These calculated values have been blurred a little, so none is exact

Compound	Symmetry	Case	Functional	Remark	Result
4H-SiC	P63mc	vanadium (V, which isn't a vacancy) on Si's site next to interstitial F	approximate HSE06 hybrid DFT	-	complex binding energy ((vanadium<sub>Si</sub>-F<sub>i</sub>)<sup>-1</sup> formed from vanadium<sub>Si</sub><sup>0</sup> + F<sub>i</sub><sup>-1</sup>, energy released on pairing) 0.8 eV
wurtzite AlN	P63mc	Ga on Al's site next to Ti on Al's site	approximate HSE06	-	binding energy evaluated at the conduction band's bottom -0.25 eV
monoclinic HfO2	-	nearest-neighbour configuration of N occupying one O site and Ta substituting for Hf	approximate HSE06	-	binding energy (positive if they attract) (between neutral defects) 4.05 eV
wurtzite GaN	-	As on N's site next to Zn on Ga's site	approximate HSE06	As_N–Zn_Ga can rearrange into a lower defect	fixed-charge binding energy for As_N(0) + Zn_Ga(-1) → As_N–Zn_Ga(-1) 0.08 eV
monoclinic ZrO2	-	Ge_Zr-La_Zr pair	approximate HSE06	-	fixed-charge binding energy (q = -1) 0.56 eV
β-Ga2O3	-	C on the O sublattice with In on the Ga sublattice as its nearest neighbour	approximate HSE06	the host may rearrange around C_O–In_Ga(+2); the host may rearrange around C_O(+2)	charge-conserving binding energy for C_O(+2) + In_Ga(0) → C_O–In_Ga(+2) -0.3 eV
Hf0.5Zr0.5O2 in hafnia's polar orthorhombic form, with Hf and Zr in alternate (001) planes	-	substitutional yttrium on the hafnium sublattice beside carbon on the oxygen site	approximate HSE06	-	stabilization energy of the pair in C_O(+2) + Y_Hf(-1) → C_O–Y_Hf(+1) 0.09 eV
α-Al2O3	-	Ca on Al's site next to Zr on Al's site	approximate HSE06	-	binding energy of the neutral pair 5.67 eV
zinc-blende GaAs	F-43m	Be_Ga-H_i complex	approximate HSE06	-	neutral binding energy 2.61 eV
wurtzite BeO	P63mc	B_Be-F_O complex	approximate HSE06	B_Be–F_O can rearrange into a lower defect	reaction energy gain for B_Be(-1) + F_O(-1) → B_Be–F_O(-2) 1.23 eV